{"compound": "Sc4Zr", "space_group": "Cmmm", "system": "(010) surface", "method": "ML-RPBE", "adsorption energy of Cl by RPBE [eV]": -2.9}
{"compound": "a-Zn₀.₇₄W₀.₁₅Ta₀.₁₁Ox", "method": "ML-r2SCAN+rVV10", "remark": "a learned potential made the glass", "Young's modulus [GPa]": 76}
{"compound": "KNbO3/ScLuO3 on NdScO3(001)", "method": "an ML model of a dielectric-dependent hybrid with spin–orbit coupling", "remark": "this method failed a lab check", "electron barrier from the first layer into the second [eV]": 3.6}
{"compound": "CoOs₃ (10-11)", "space_group": "P-6m2", "method": "ML-r²SCAN", "surface energy [J/m2]": 3.2}